Surrogate-model predictions

Im-3m Na(100) on P42/mnm SnO2(110); ML-predicted r²SCAN+rVV10 (remark: this method failed a lab check: work of separation); work per unit area to separate the interface into two free surfaces 1.6 J/m²
film of orthorhombic SiS2 (110) on cubic BaO (100); ML-predicted r²SCAN+rVV10; work per unit area to separate the interface into two free surfaces 0.2 J/m²
Pm-3m MgAg(111) on P4/mmm TiAl(001); ML-predicted r²SCAN+rVV10; work per unit area to separate the interface into two free surfaces 2.9 J/m²
film of β-Ta2N (10-10) on orthorhombic Rh2O3 (001); ML-predicted r²SCAN+rVV10 (remark: this method failed a lab check: work of separation); work per unit area to separate the interface into two free surfaces 4.5 J/m²
film of fcc Cu (111) on tetragonal BaS3 (100); ML-predicted r²SCAN+rVV10 (remark: this method failed a lab check: work of separation); work per unit area to separate the interface into two free surfaces 1.6 J/m²
Pm-3m HfRu(111) on Fm-3m CoSi2(111); ML-predicted r²SCAN+rVV10; work per unit area to separate the interface into two free surfaces 4.2 J/m²
film of cubic YB12 (110) on monoclinic Bi2O3 (010); ML-predicted r²SCAN+rVV10 (remark: this method failed a lab check: work of separation); work per unit area to separate the interface into two free surfaces 1.3 J/m²
film of trigonal TiSe2 (0001) on orthorhombic SiSe2 (010); ML-predicted r²SCAN+rVV10 (remark: this method failed a lab check: work of separation); work per unit area to separate the interface into two free surfaces 0.2 J/m²
Y-terminated YB2 (11−21)–CuAu (101) interface; ML-predicted r²SCAN+rVV10 (remark: this method has passed no lab check, and failed one on pairs that react); reversible work per unit area to separate the interface into two free surfaces 2.5 J/m²
film of orthorhombic Pd2B (010) on orthorhombic ZrPtGe (001); ML-predicted r²SCAN+rVV10; work per unit area to separate the interface into two free surfaces 2.9 J/m²
film of cubic Fe (110) on cubic Pd16S7 (110); ML-predicted r²SCAN+rVV10; work per unit area to separate the interface into two free surfaces 3.4 J/m²
Fd-3m C(111) on F-43m InP(100); ML-predicted r²SCAN+rVV10; work per unit area to separate the interface into two free surfaces 2.6 J/m²
film of orthorhombic SrH2 (011) on hexagonal MnTe (10-10); ML-predicted r²SCAN+rVV10; work per unit area to separate the interface into two free surfaces 1.1 J/m²
film of cubic Ge (100) on tetragonal Sr2ZnN2 (001); ML-predicted r²SCAN+rVV10; work per unit area to separate the interface into two free surfaces 1.8 J/m²
film of orthorhombic RuB2 (001) on orthorhombic BaPd (010); ML-predicted r²SCAN+rVV10; work per unit area to separate the interface into two free surfaces 2.2 J/m²
film of fcc Pt (110) on scheelite-type CaZnF4 (112); ML-predicted r²SCAN+rVV10 (remark: this method failed a lab check: work of separation); work per unit area to separate the interface into two free surfaces 0.8 J/m²
film of NaTl-type LiGa (111) on tetragonal Bi2O2Se (101); ML-predicted r²SCAN+rVV10 (remark: this method failed a lab check: work of separation); work per unit area to separate the interface into two free surfaces 1.3 J/m²
Pnma HfSi(210) on R-3m B6O(01-12); ML-predicted r²SCAN+rVV10 (remark: this method failed a lab check: work of separation); work per unit area to separate the interface into two free surfaces 3.4 J/m²
Mo5Si3 (101)–Mg (0001) interface; ML-predicted r²SCAN+rVV10 (remark: this method has passed no lab check, and failed one on pairs that react); reversible work per unit area to separate the interface into two free surfaces 2.4 J/m²
Pm-3m SrHg(100) on P21/c Ba2Bi2O5(100); ML-predicted r²SCAN+rVV10 (remark: this method failed a lab check: work of separation); work per unit area to separate the interface into two free surfaces 1.3 J/m²
film of orthorhombic ThS2 (100) on orthorhombic InPO4 (010); ML-predicted r²SCAN+rVV10; work per unit area to separate the interface into two free surfaces 1 J/m²
film of rhombohedral NaRhO2 (0001) on rhombohedral Ba3Nb2O8 (0001); ML-predicted r²SCAN+rVV10; work per unit area to separate the interface into two free surfaces 1.6 J/m²
film of tetragonal Hf2Ge (211) on orthorhombic BaAu2P4 (001); ML-predicted r²SCAN+rVV10 (remark: this method failed a lab check: work of separation); work per unit area to separate the interface into two free surfaces 2.9 J/m²
film of L10 MnPt (001) on cubic ZrIr3 (110); ML-predicted r²SCAN+rVV10; work per unit area to separate the interface into two free surfaces 5.4 J/m²
P63/mmc Na3P(0001) on Fm-3m MgO(100); ML-predicted r²SCAN+rVV10; work per unit area to separate the interface into two free surfaces 0.4 J/m²
I4/mmm TiGa3(101) on P63/mmc WS2(0001); ML-predicted r²SCAN+rVV10 (remark: this method failed a lab check: work of separation); work per unit area to separate the interface into two free surfaces 0.5 J/m²
film of tetragonal Sn (110) on TaN (11-20) [P-62m]; ML-predicted r²SCAN+rVV10; work per unit area to separate the interface into two free surfaces 1.2 J/m²
film of cubic GaAs (100) on tetragonal SrWO4 (001); ML-predicted r²SCAN+rVV10; work per unit area to separate the interface into two free surfaces 0.8 J/m²
film of cubic LaAlO3 (110) on orthorhombic ZnSiN2 (010); ML-predicted r²SCAN+rVV10; work per unit area to separate the interface into two free surfaces 2 J/m²
F-43m TiPtGe(110) on Pm-3m K3OI(110); ML-predicted r²SCAN+rVV10; work per unit area to separate the interface into two free surfaces 1.3 J/m²
film of tetragonal W5Si3 (100) on orthorhombic TiSi (001); ML-predicted r²SCAN+rVV10; work per unit area to separate the interface into two free surfaces 2.6 J/m²
P63/mmc Ru(10-11) on Im-3m Na(110); ML-predicted r²SCAN+rVV10; work per unit area to separate the interface into two free surfaces 1.7 J/m²